Task: estimate the ML-r2SCAN shifted to the HSE06 gap result for lead difluoride (PbF2) [Pnma, no. 62].
Answer: predicted offset of the absorption onset above the band gap 0.173 eV

Q: What does ML-r²SCAN give for SnZrV2O8 [P-3m1]?
A: The minimum phonon thermal conductivity is 0.89 W/m·K.

Q: What does ML-r2SCAN+U shifted to the HSE06 gap give for Ca2MnSO5 [Ima2, no. 46]?
A: The Abbe number is 44.3.

Q: What does ML-r2SCAN+U give for LaMnO2 [P4/mmm, no. 123]?
A: The root-mean-square Fermi velocity is 3.72 ×10⁵ m/s.

Q: What does ML-r2SCAN+rVV10 give for Sr4ZnBi2Si2 [C2/m, no. 12]?
A: The 633 nm reflectance is 41.5 %.

Q: What does ML-r²SCAN give for ScRu2In [P4/mmm]?
A: The universal anisotropy is 0.199.

Q: What does ML-r²SCAN give for LiHfGe2 [Fm-3m, no. 225]?
A: The theoretical density is 8.24 g/cm^3.

Task: estimate the ML-r2SCAN+rVV10 result for In(101) on top of Ti-terminated PbTiO3(100) (tetragonal perovskite structure) (remark: this method failed a lab check).
Answer: work of adhesion W_ad (at most 2γ_metal) 0.71 J m⁻²